ML estimates for materials that may not exist

Compound & Functional & Remark & Predicted Tauc gap [eV] \\
\hline
glassy germanium-antimony-tellurium-selenium (3 at.% Ge, 11 at.% Sb, 10 at.% Te and 76 at.% Se) & ML-r²SCAN with HSE06's shift & a learned potential made the glass; this method failed a lab check & 1.13 \\
glassy Al26Zr11.7O62.3 & ML-r²SCAN with HSE06's shift & a learned potential made the glass; this method failed a lab check & 5.51 \\
glassy Te27.1W11.1O11.1N50.8 & ML-r²SCAN with HSE06's shift & a learned potential made the glass; this method failed a lab check & 2.17 \\
glassy Si32.4B7.1O30.2N30.2 & ML-r²SCAN with HSE06's shift & a learned potential made the glass; this method failed a lab check & 5.05 \\
amorphous Hf44Si34Ti22 oxynitride with 43% N & ML-r²SCAN with HSE06's shift & a learned potential made the glass; this method failed a lab check & 3.32 \\
glassy Sn14.7Si14In5.5O65.8 & ML-r²SCAN with HSE06's shift & a learned potential made the glass; this method failed a lab check & 3.26 \\
amorphous Hf65Al28Zr7 oxide & ML-r²SCAN with HSE06's shift & a learned potential made the glass; this method failed a lab check & 5.51 \\
glassy silicon-antimony-selenium (12 at.% Si, 22 at.% Sb and 66 at.% Se) & ML-r²SCAN with HSE06's shift & a learned potential made the glass; this method failed a lab check & 1.66 \\
amorphous Ni73Y20Co7 oxide & ML-r²SCAN with HSE06's shift & a learned potential made the glass; this method failed a lab check & 3.93 \\
amorphous Ta89B11 oxide & ML-r²SCAN with HSE06's shift & a learned potential made the glass; this method failed a lab check & 4.70 \\
glassy Si32.2Sc1.3O66.4 & ML-r²SCAN with HSE06's shift & a learned potential made the glass; this method failed a lab check & 7.12 \\
glassy Al26.5Ca16.9O56.6 & ML-r²SCAN with HSE06's shift & a learned potential made the glass; this method failed a lab check & 5.38 \\
glassy Si18.9B14.1Sr4.1O63 & ML-r²SCAN with HSE06's shift & a learned potential made the glass; this method failed a lab check & 7.17 \\
glassy indium-tellurium (8 at.% In and 92 at.% Te) & ML-r²SCAN with HSE06's shift & a learned potential made the glass; this method failed a lab check & 0.53 \\
glassy Nb15.7Hf15.1O69.3 & ML-r²SCAN with HSE06's shift & a learned potential made the glass; this method failed a lab check & 4.28 \\
glassy tin-germanium-sulfur (28 at.% Sn, 43 at.% Ge and 29 at.% S) & ML-r²SCAN with HSE06's shift & a learned potential made the glass; this method failed a lab check & 0.37 \\
glassy tin-sulfur (8 at.% Sn and 92 at.% S) & ML-r²SCAN with HSE06's shift & a learned potential made the glass; this method failed a lab check & 1.99 \\
glassy Al30.7Zr3.8Ta3.4O62.1 & ML-r²SCAN with HSE06's shift & a learned potential made the glass; this method failed a lab check & 5.26 \\
glassy Sn14.4Si11.7Y11.7O47.3N14.9 & ML-r²SCAN with HSE06's shift & a learned potential made the glass; this method failed a lab check & 3.33 \\
glassy Hf14Si12.9Al11O46N16.2 & ML-r²SCAN with HSE06's shift & a learned potential made the glass; this method failed a lab check & 4.41 \\
amorphous Si58Mg29Al13 oxide & ML-r²SCAN with HSE06's shift & a learned potential made the glass; this method failed a lab check & 6.18 \\
glassy (Ga0.58Al0.31Y0.11)2O3 & ML-r²SCAN with HSE06's shift & a learned potential made the glass; this method failed a lab check & 4.07 \\
amorphous Ge23Si19Te58 & ML-r²SCAN with HSE06's shift & a learned potential made the glass; this method failed a lab check & 0.77 \\
glassy Hf29.3Sr13.2O28.7N28.7 & ML-r²SCAN with HSE06's shift & a learned potential made the glass; this method failed a lab check & 3.21 \\
amorphous Ge56B38N6 oxide & ML-r²SCAN with HSE06's shift & a learned potential made the glass; this method failed a lab check & 5.43 \\
glassy Ti21Pb15.2Nb1.9O61.9 & ML-r²SCAN with HSE06's shift & a learned potential made the glass; this method failed a lab check & 3.59 \\
glassy Ba19.5Hf12.7Zr7.6O60.2 & ML-r²SCAN with HSE06's shift & a learned potential made the glass; this method failed a lab check & 5.15 \\
glassy germanium-antimony-selenium (33 at.% Ge, 34 at.% Sb and 33 at.% Se) & ML-r²SCAN with HSE06's shift & a learned potential made the glass; this method failed a lab check & 0.44 \\
glassy barium-antimony-tellurium-selenium (44 at.% Ba, 24 at.% Sb, 11 at.% Te and 21 at.% Se) & ML-r²SCAN with HSE06's shift & a learned potential made the glass; this method failed a lab check & 1.64 \\
glassy Hf14.8Al14.1Y8.1O63 & ML-r²SCAN with HSE06's shift & a learned potential made the glass; this method failed a lab check & 5.71 \\
amorphous Y65Al35 oxide & ML-r²SCAN with HSE06's shift & a learned potential made the glass; this method failed a lab check & 5.50 \\
glassy B21.2Mg10Al7.9Si2.5O58.5 & ML-r²SCAN with HSE06's shift & a learned potential made the glass; this method failed a lab check & 6.74 \\